{"compound": "Pnma nickel germanide (001)/Cmce phosphorus(010)", "method": "ML-r2SCAN+rVV10 with HSE06 band edges", "remark": "this method failed a lab check", "n-type Schottky barrier [eV]": 0.24}